Output of a DFT surrogate for materials that may not exist (not first-principles results)

Zr4AuGeC2 in #123 was studied in ML-r²SCAN, where its density of states at the Fermi level equals 0.491 per eV per atom.
Sc8CuGa2 in #12 was studied in ML-r²SCAN, where its elastic constant C11 equals 109 GPa.